Estimated by a model fitted to DFT

formula	theory	remark	result
I4/mcm Mo₂B(101) deposited on P6₃/mmc Ta₂GaC(0001)	ML-predicted r2SCAN+rVV10	-	work of separation per unit area 5.48 J/m^2
I4/mcm W₅Si₃(101) deposited on P-3m1 Ta₂C(01-11)	ML-predicted r2SCAN+rVV10	-	work of separation per unit area 4.68 J/m^2
Pnma PdGe(011) deposited on Fm-3m Tl₂PtCl₆(111)	ML-predicted r2SCAN+rVV10	this method failed a lab check: work of separation	work of separation per unit area 0.63 J/m^2
P4/mbm V3B2(201) on Pm-3m CuAu3(110)	ML-predicted r2SCAN+rVV10	-	work of separation per unit area 3.43 J/m^2
I4/mcm Ta₂B(101) deposited on Pnma CaSnO₃(001)	ML-predicted r2SCAN+rVV10	this method failed a lab check: work of separation	work of separation per unit area 3.73 J/m^2
P6₃/mmc La(0001) deposited on I4/mmm VNi₃(101)	ML-predicted r2SCAN+rVV10	-	work of separation per unit area 3.77 J/m^2
Pm-3m LaB₆(111) deposited on R-3 MgTiO₃(0001)	ML-predicted r2SCAN+rVV10	this method failed a lab check: work of separation	work of separation per unit area 0.85 J/m^2
P6₃/mmc Nb₂AlC(0001) deposited on P-4m2 AlInP₂(112) [zincblende (110)]	ML-predicted r2SCAN+rVV10	this method failed a lab check: work of separation	work of separation per unit area 3.12 J/m^2
P-6m2 TaN(10-11) deposited on Im-3m Ra(110)	ML-predicted r2SCAN+rVV10	-	work of separation per unit area 1.49 J/m^2
P41212 Ti5Si4(101) on Pm-3m TiTc(100)	ML-predicted r2SCAN+rVV10	-	work of separation per unit area 5.51 J/m^2
Pm-3m HoRh(110) deposited on R-3m Ba₃Nb₂O₈(01-12)	ML-predicted r2SCAN+rVV10	this method failed a lab check: work of separation	work of separation per unit area 1.23 J/m^2
Fm-3m PrH2(111) on Fm-3m HfC(100)	ML-predicted r2SCAN+rVV10	-	work of separation per unit area 1.75 J/m^2
Cmcm ScGe(010) on I4/mmm WSi2(110)	ML-predicted r2SCAN+rVV10	-	work of separation per unit area 2.86 J/m^2
Im-3m Ta(110) on P4/mmm SrNb4O6(001)	ML-predicted r2SCAN+rVV10	-	work of separation per unit area 2.17 J/m^2
Pm-3m TiRu(100) deposited on P-31m InSiTe₃(0001)	ML-predicted r2SCAN+rVV10	this method failed a lab check: work of separation	work of separation per unit area 2.23 J/m^2
P4/mmm NbIr(110) deposited on Fd-3m ZnAl₂O₄(100)	ML-predicted r2SCAN+rVV10	this method failed a lab check: work of separation	work of separation per unit area 3.46 J/m^2
P6₃/mmc Ti₂AlC(0001) deposited on C2/m CoGe(001)	ML-predicted r2SCAN+rVV10	-	work of separation per unit area 4.5 J/m^2
P6/mmm BaAg5(10-10) on Pmn21 Te2SO7(010)	ML-predicted r2SCAN+rVV10	this method failed a lab check: work of separation	work of separation per unit area 0.77 J/m^2
R-3m KDyS₂(10-14) deposited on F-43m NbFeSb(110)	ML-predicted r2SCAN+rVV10	-	work of separation per unit area 1.15 J/m^2
I-4 Zr₃Te(100) deposited on P6₃/mmc Nb₂GaC(0001)	ML-predicted r2SCAN+rVV10	-	work of separation per unit area 3.33 J/m^2
Pm-3m ScAl₃(110) deposited on Fm-3m DyH₂(110)	ML-predicted r2SCAN+rVV10	-	work of separation per unit area 1.55 J/m^2
Ce(111) bonded to ZnAl₂O₄(001)	ML-predicted r2SCAN+rVV10	this method failed a lab check: a work of adhesion's change between two substrates	interface separation energy 1.9 J/m^2
P4₂/mnm RuO₂(101) deposited on R-3m PtTe(0001)	ML-predicted r2SCAN+rVV10	-	work of separation per unit area 0.63 J/m^2
Im-3m Nb(110) deposited on I4/m Nb₅Se₄(100)	ML-predicted r2SCAN+rVV10	-	work of separation per unit area 1.91 J/m^2
I4/mmm Y₂BiO₂(001) deposited on Pnma Sb₂S₃(101)	ML-predicted r2SCAN+rVV10	this method failed a lab check: work of separation	work of separation per unit area 1.98 J/m^2
Fm-3m Fe3Si(110) on Pm-3m KMgF3(110)	ML-predicted r2SCAN+rVV10	this method failed a lab check: work of separation	work of separation per unit area 0.8 J/m^2
Ga(010) bonded to Mo₂C(110)	ML-predicted r2SCAN+rVV10	this method has passed no lab check, and failed one on pairs that react	interface separation energy 3.4 J/m^2
Pm-3n V₃Sb(110) deposited on P-42₁c Pd₄S(001)	ML-predicted r2SCAN+rVV10	-	work of separation per unit area 5.44 J/m^2
I4/m CsAgO(101) deposited on Fddd Ag₂SO₄(001)	ML-predicted r2SCAN+rVV10	-	work of separation per unit area 0.52 J/m^2
Im-3m Mo(100) on Pnma YF3(010)	ML-predicted r2SCAN+rVV10	this method failed a lab check: work of separation	work of separation per unit area 0.78 J/m^2
I-42d CuInS2(110) on Fm-3m AgBr(110)	ML-predicted r2SCAN+rVV10	-	work of separation per unit area 0.77 J/m^2
P-6m2 MoP(10-10) deposited on R-3m PdCoO₂(0001)	ML-predicted r2SCAN+rVV10	-	work of separation per unit area 4.82 J/m^2